Estimated by a model fitted to DFT

Compound & Theory & Work of separation [J m⁻²] \\
\hline
F-43m AlAs(110) on P-4m2 InGaP2(112) [zincblende (110)] & ML-predicted r2SCAN+rVV10 & 1.95 \\